orthorhombic Ti₃NiO (Cmcm); ML-DFT-PBEsol; ρ(300 K): 65 μΩ·cm